Approximate values: calculated results with some random noise added.

The approximate r²SCAN+rVV10 with HSE06 band edges prediction for the hole barrier of an I4/m Hf₅Te₄(110) contact to P4₂/mnm TiO₂(100) (remark: this method failed a lab check: a barrier's change between two metals on one substrate) is about 3.1 eV.
For the Ge–Y complex (Ge_{Zr}–Y_{Zr}) in monoclinic zirconia (No. 14) (remark: the host may rearrange around Ge_Zr–Y_Zr(+1)), the transition level below conduction band (+1/0) at the approximate hybrid DFT (HSE06) level of theory is about 4.78 eV.
The approximate DFT (r2SCAN) prediction for the vacancy formation energy of diffusion of Ag-site Cr via Ag vacancies in silver is about 0.94 eV.
In this work, the segregation energy per defect for a Ru (101̄2) grain boundary with C at interstitial site 2 and substitutional O at the tight site at the approximate DFT (r2SCAN) level is about -1.46 eV.
